# Predictions of a model fitted to DFT for possibly hypothetical materials (not first-principles results)

When amorphous Ni67Mg21Ta4La8 is calculated with ML-r²SCAN (remark: a learned potential made the glass; the modulus is about 15% above a fully relaxed glass's), the tensile modulus is 84 GPa.